ML-HSE gives Nd2Cd6S9 [P-31m] a clamped-ion dielectric permittivity ε(∞) of 6.57.
ML-HSE gives BaSiV2O8 [#12] a clamped-ion dielectric permittivity ε(∞) of 3.35.
ML-r2SCAN+U and HSE06 gives CaNi2TeO6 [P21/c] a clamped-ion dielectric permittivity ε(∞) of 3.92.
ML-r2SCAN+U and HSE06 gives Mg3Fe3(PO4)4 [#1] a clamped-ion dielectric permittivity ε(∞) of 2.74.
ML-HSE gives RbVO(PO4) [P212121] a clamped-ion dielectric permittivity ε(∞) of 2.52.
ML-HSE gives KRaBiO4 [#107] a clamped-ion dielectric permittivity ε(∞) of 3.88.
ML-HSE06, on the structure from r2SCANh gives V3SbO10 [#7] an ε_∞ (HSE06) of 5.01.
ML-r²SCAN gives Li5BiS4 [#71] a clamped-ion dielectric permittivity ε(∞) of 5.66.